Surrogate-model predictions

| crystal | method | remark | work per unit area to separate the interface into two free surfaces [J/m2] |
|---|---|---|---|
| NbTe4 (100) [P4/mcc] grown on KAs (001) [P2_12_12_1] | ML-r2SCAN+rVV10 | this method failed a lab check: work of separation | 0.6 |
| P4/nmm Ba2OTe(001) on I-42d SiO2(100) | ML-r2SCAN+rVV10 | - | 1.06 |